Estimated by a model fitted to DFT

beta-gallium sesquioxide, tantalum–lithium defect pair (Ta_Ga–Li_Ga) by surrogate HSE06 (remark: shallow levels aren't counted) => (+1/0) charge transition level above the VBM 0.91 eV
B3 aluminium arsenide, tin–antimony defect pair (Sn_Al–Sb_Al) by ML-estimated HSE06 (remark: shallow levels aren't counted) => (+3/+2) charge transition level above the VBM 0.7 eV
α-gallium mononitride, oxygen–arsenic defect pair (O_N–As_Ga) by estimated HSE06 (remark: shallow levels aren't counted) => (+1/−1) charge transition level above the VBM 3.15 eV
2H-tungsten(IV) selenide, copper–titanium defect pair (Cu_i–Ti_W) by ML-estimated HSE06 (remark: shallow levels aren't counted) => (0/−1) charge transition level above the VBM 0.29 eV
rutile titanium(IV) oxide (P42/mnm), nitrogen–nickel defect pair (N_i–Ni_Ti) by ML-predicted HSE06 (remark: shallow levels aren't counted) => (+4/+3) charge transition level above the VBM 0.3 eV
sinoite (disilicon dinitride oxide), potassium–indium defect pair (K_i–In_Si) by surrogate HSE06 (remark: shallow levels aren't counted) => (0/−2) charge transition level above the VBM 5.83 eV
monoclinic InGaZnO4 (indium gallium zinc oxide) (P2/m), zirconium–germanium defect pair (Zr_Zn–Ge_Zn), modeled as an ordered alloy by estimated HSE06 (remark: shallow levels aren't counted) => (+4/+2) charge transition level above the VBM 2.8 eV
tetragonal ZrSiO4 (zirconium(IV) silicate) (I41/amd), gallium–aluminum defect pair (Ga_Si–Al_Si) by ML-HSE06 (remark: shallow levels aren't counted) => (+1/0) charge transition level above the VBM 0.33 eV